Estimates, from a fitted model

Columns: ML-estimated Debye temperature Θ_D [K]; ML-estimated room-temperature thermal conductivity [W/(m K)]; ML-estimated hardness [GPa]; ML-estimated ΔH_f [eV/atom]; ML-estimated volume per atom [Å³]
Ir3NdZr 248 9.0 6.7 -0.80 18.0
LaAl2Ir3 350 19.3 10.8 -0.86 17.1
Be2SiF4 470 3.71 4.95 -2.98 12.3
TaAlRh2 329 18.8 8.0 -0.79 14.7
PrB2S5 321 1.87 3.78 -1.16 19.0
SnAsS2 215 1.76 1.18 -0.37 24
SrGa12Ru4 325 4.56 6.1 -0.39 17.2
SrFeGeAs2 257 1.76 3.86 -0.60 22
PtB2Os3 367 18.2 14.1 -0.11 11.5
IrPSe 393 16.6 16.2 -0.77 16.2
BaAl9Si2 411 24.6 4.96 -0.17 19.6
HfNbNi 266 11.1 7.9 -0.29 16.8
Mo5Pb3 246 10.2 3.50 0.25 18.8
YPd0.25Ag0.75Cu4 296 34.1 5.9 -0.24 15.1
SmNiC2 494 14.8 9.3 -0.42 12.7
Im-3 LaNi4Sn12 262 16.8 4.30 -0.31 22